ML estimates for real and hypothetical materials (not first-principles results).

ML-r2SCAN+rVV10 run on a-Ga-Ba-Se (14 at.% Ba and 8 at.% Se, balance Ga) (remark: a learned potential made the glass) finished: density (d) = 5.4 g/cm^3
ML-r2SCAN+rVV10 run on amorphous Zr71P29 oxynitride with 20% N (remark: a learned potential made the glass) finished: density (d) = 4.7 g/cm^3